Formula, Space group, System, Method, Remark, Result
CoSi(110)/CsH(100) stack, -, -, ML-r²SCAN+rVV10, this method failed a lab check, work of separation per unit area 0.68 J m⁻²
Ge29Sb33Te27S11 glass, -, -, ML-r²SCAN with HSE06's shift, a learned potential made the glass; this method failed a lab check, predicted Tauc gap energy ET 0.36 eV
Mg4TeMo4Pt12W3, Amm2, -, ML-r2SCAN, -, compression modulus 205 GPa
Au3In/c-BN(110), -, -, ML-r²SCAN with HSE06 band edges, this method failed a lab check, n-type Schottky barrier 2.15 eV
PbGeO3, Pbam, "migration of the Pb vacancy, ion charge: 2, path: the easiest", ML-HSE06 on a learned potential's paths, -, diffusion barrier 1.70 eV
P4/nmm Ba2OTe(001) on R-3c LaAlO3(01-12), -, -, ML-r²SCAN+rVV10, this method failed a lab check, work of separation per unit area 0.74 J m⁻²
Cu3TaSe2S2, F-43m, -, ML-r2SCAN, -, compression modulus 43.0 GPa
SrCuIn5 (100), Cm, -, ML-r2SCAN, -, surface formation energy 0.56 J m⁻²
BeSiO3, Ibam, -, "ML-r²SCAN, quasi-harmonic to first order", -, mean linear thermal expansion coefficient at room temperature from r2SCAN 3.3 10⁻⁶/K
Tb6SeO12, R-3, C on O's site, ML-HSE06, further charges may be stable; 4f levels left out, transition level ε(0/−1) measured from the VBM 3.06 eV
Ti2SnCa2, P63/mmc, -, ML-r2SCAN, -, plasma frequency 1.90 eV
Sb14Se86 glass, -, -, ML-r²SCAN+D3, a learned potential made the glass, predicted Eg excluding tail states 1.24 eV